Machine-learning estimates, not calculations

{"formula": "wurtzite AlN", "case": "N_i-Mg_Al complex", "xc": "surrogate HSE06", "remark": "shallow levels aren't counted", "ε(2+/+) − Ev [eV]": 0.84}